crystal & theory & result \\
\hline
cubic FeS$_2$ (100)/monoclinic La$_2$Si$_2$O$_7$ (011) heterojunction, coincidence cell 2 & ML-r²SCAN+rVV10 with HSE06 band edges & valence band offset ΔE$_v$ (positive if lower in La$_2$Si$_2$O$_7$) 0.0 eV \\
tetragonal Cu$_2$HgSiTe$_4$ (110)/tetragonal Ca$_2$ZnN$_2$ (001) heterojunction & ML-r²SCAN+rVV10 with HSE06 band edges & valence band offset ΔE$_v$ (positive if lower in Ca$_2$ZnN$_2$) -0.3 eV \\
rock-salt LuN (100)/trigonal BaZnO$_2$ (10-10) heterojunction, coincidence cell 4 & ML-r²SCAN+rVV10 with HSE06 band edges & valence band offset ΔE$_v$ (positive if lower in BaZnO$_2$) 2.2 eV \\
trigonal Li$_2$CeP$_2$ (0001)/cubic BaSnO$_3$ (100) heterojunction & ML-r²SCAN+rVV10 with HSE06 band edges & valence band offset ΔE$_v$ (positive if lower in BaSnO$_3$) 2.0 eV \\
hexagonal WS$_2$ (0001)/cubic Rb$_2$TeCl$_6$ (111) heterojunction & ML-r²SCAN+rVV10 with HSE06 band edges & valence band offset ΔE$_v$ (positive if lower in Rb$_2$TeCl$_6$) 1.2 eV \\
orthorhombic SrHfO$_3$ (001)/monoclinic Li$_3$TaO$_4$ (001) heterojunction, coincidence cell 2 & ML-r²SCAN+rVV10 with HSE06 band edges & valence band offset ΔE$_v$ (positive if lower in Li$_3$TaO$_4$) 0.3 eV \\
half-Heusler ThNiSn (110)/orthorhombic GeSe (001) heterojunction & ML-r²SCAN+rVV10 with HSE06 band edges & valence band offset ΔE$_v$ (positive if lower in GeSe) 0.2 eV \\
triclinic HfZrO$_4$ (001) [baddeleyite (001)]/tetragonal Ca$_4$As$_2$O (001) heterojunction & ML-r²SCAN+rVV10 with HSE06 band edges & valence band offset ΔE$_v$ (positive if lower in Ca$_4$As$_2$O) -3.5 eV \\
tetragonal Ga$_2$AsP (100) [zincblende (110)]/cubic La$_2$O$_3$ (110) heterojunction & ML-r²SCAN+rVV10 with HSE06 band edges & valence band offset ΔE$_v$ (positive if lower in La$_2$O$_3$) 2.9 eV \\
rock-salt LiF (100)/tetragonal ZnGa$_2$S$_4$ (100) heterojunction & ML-r²SCAN+rVV10 with HSE06 band edges & valence band offset ΔE$_v$ (positive if lower in ZnGa$_2$S$_4$) -1.3 eV \\
cubic C (100)/half-Heusler TaRuSb (110) heterojunction & ML-r²SCAN+rVV10 with HSE06 band edges & valence band offset ΔE$_v$ (positive if lower in TaRuSb) -0.4 eV \\
orthorhombic RuSb$_2$ (110)/tetragonal Ba$_2$CaWO$_6$ (001) heterojunction, coincidence cell 3 & ML-r²SCAN+rVV10 with HSE06 band edges & valence band offset ΔE$_v$ (positive if lower in Ba$_2$CaWO$_6$) 2.8 eV \\
orthorhombic Sr$_2$Sn (100)/β-K$_2$SO$_4$ (001) heterojunction & ML-r²SCAN+rVV10 with HSE06 band edges & valence band offset ΔE$_v$ (positive if lower in K$_2$SO$_4$) 5.9 eV \\
P42/mnm SnO2(100) on Pbca HfO2(001), fit 2 & ML-r²SCAN+rVV10 with HSE06 band edges & valence band offset ΔE$_v$ (positive if lower in HfO$_2$) 0.1 eV \\
cubic NaBr (110)/tetragonal CuGaS$_2$ (101) heterojunction & ML-r²SCAN+rVV10 with HSE06 band edges & valence band offset ΔE$_v$ (positive if lower in CuGaS$_2$) -2.3 eV \\
SiO$_2$ (101) [I-42d]/orthorhombic Ge$_2$ON$_2$ (100) heterojunction, coincidence cell 2 & ML-r²SCAN+rVV10 with HSE06 band edges & valence band offset ΔE$_v$ (positive if lower in Ge$_2$ON$_2$) -1.2 eV \\
tetragonal SnO$_2$ (110)/rhombohedral Ba$_2$NF (10-11) heterojunction & ML-r²SCAN+rVV10 with HSE06 band edges & valence band offset ΔE$_v$ (positive if lower in Ba$_2$NF) -2.9 eV \\
orthorhombic BaTiO$_3$ (100)/loellingite FeAs$_2$ (101) heterojunction & ML-r²SCAN+rVV10 with HSE06 band edges & valence band offset ΔE$_v$ (positive if lower in FeAs$_2$) -2.4 eV \\
rock-salt NaH (100)/antifluorite Na$_2$Te (110) heterojunction, coincidence cell 3 & ML-r²SCAN+rVV10 with HSE06 band edges & valence band offset ΔE$_v$ (positive if lower in Na$_2$Te) -0.8 eV \\
Pnma Sb2Se3(100) on I-42d CuGaSe2(110) & ML-r²SCAN+rVV10 with HSE06 band edges & valence band offset ΔE$_v$ (positive if lower in CuGaSe$_2$) -0.6 eV \\
chalcopyrite AgAlTe$_2$ (101)/γ-Li$_3$PO$_4$ (101) heterojunction & ML-r²SCAN+rVV10 with HSE06 band edges & valence band offset ΔE$_v$ (positive if lower in Li$_3$PO$_4$) 3.2 eV \\
orthorhombic Sr$_3$As$_4$ (010)/hexagonal MoTe$_2$ (0001) heterojunction & ML-r²SCAN+rVV10 with HSE06 band edges & valence band offset ΔE$_v$ (positive if lower in MoTe$_2$) 0.6 eV \\
tetragonal CaHCl (001)/trigonal Mg$_4$Ta$_2$O$_9$ (0001) heterojunction & ML-r²SCAN+rVV10 with HSE06 band edges & valence band offset ΔE$_v$ (positive if lower in Mg$_4$Ta$_2$O$_9$) -1.2 eV \\
Cc Cu2SiSe3(010) on F-43m AlAs(110) & ML-r²SCAN+rVV10 with HSE06 band edges & valence band offset ΔE$_v$ (positive if lower in AlAs) 0.5 eV \\
F-43m CuI(110) on P42/mnm MgF2(100) & ML-r²SCAN+rVV10 with HSE06 band edges & valence band offset ΔE$_v$ (positive if lower in MgF$_2$) 6.1 eV \\
trigonal CaMg$_2$Sb$_2$ (0001)/tetragonal MgF$_2$ (100) heterojunction & ML-r²SCAN+rVV10 with HSE06 band edges & valence band offset ΔE$_v$ (positive if lower in MgF$_2$) 7.0 eV \\
monoclinic SrBi$_2$O$_4$ (100)/cubic SrZrO$_3$ (100) heterojunction, coincidence cell 3 & ML-r²SCAN+rVV10 with HSE06 band edges & valence band offset ΔE$_v$ (positive if lower in SrZrO$_3$) 0.1 eV \\
cubic GaAs (111)A/monoclinic MnPS$_3$ (001) heterojunction & ML-r²SCAN+rVV10 with HSE06 band edges & valence band offset ΔE$_v$ (positive if lower in MnPS$_3$) 2.3 eV \\
Fm-3m BaS(100) on Pm-3m BaSnO3(110) & ML-r²SCAN+rVV10 with HSE06 band edges & valence band offset ΔE$_v$ (positive if lower in BaSnO$_3$) 2.0 eV \\
hexagonal Li$_3$As (10-11)/chalcopyrite CaGeN$_2$ (100) heterojunction, coincidence cell 2 & ML-r²SCAN+rVV10 with HSE06 band edges & valence band offset ΔE$_v$ (positive if lower in CaGeN$_2$) 1.1 eV \\
wurtz-stannite Cu$_2$MgSiS$_4$ (010)/α-ThSiO$_4$ (100) heterojunction & ML-r²SCAN+rVV10 with HSE06 band edges & valence band offset ΔE$_v$ (positive if lower in ThSiO$_4$) 2.9 eV \\
orthorhombic SrZnO$_2$ (001)/cubic GaAs (111)B heterojunction, coincidence cell 3 & ML-r²SCAN+rVV10 with HSE06 band edges & valence band offset ΔE$_v$ (positive if lower in GaAs) -2.6 eV \\